Machine-learning estimates, not calculations

[surrogate r²SCAN+rVV10] cubic GeTe(111) covered by Zr2Se(010) (remark: this method failed a lab check: work of separation): work of separation = 1.9 J/m²
[surrogate r²SCAN+rVV10] ZrGe2(001) covered by ScS(100): work of separation = 1.6 J/m²
[surrogate r²SCAN+rVV10] Ta2Se(001) covered by ThP(100): work of separation = 0.7 J/m²
[surrogate r²SCAN+rVV10] Nb2B3(010) covered by Hf(0001): work of separation = 4.2 J/m²
[surrogate r²SCAN+rVV10] W2B(211) covered by ThP(100): work of separation = 3.1 J/m²
[surrogate r²SCAN+rVV10] Ni3Se2(01-12) covered by PdAs2(110): work of separation = 1.4 J/m²
[surrogate r²SCAN+rVV10] Pm-3n V3Si(111) on P-6m2 MoP(10-11): work of separation = 4.1 J/m²
[surrogate r²SCAN+rVV10] Fd-3m Fe3O4(111) on Pm-3m RuAl(100): work of separation = 4.1 J/m²